Surrogate-model predictions

zinc-blende InP, Cl interstitial immediately neighbouring the In monovacancy; ML-predicted HSE06; binding energy in the neutral charge state: 2.22 eV